the cubic Si(111)/orthorhombic CaSO4(001) interface, lattice match 3 was studied in ML-r²SCAN+rVV10, where its shortest distance across equals 1.85 Å.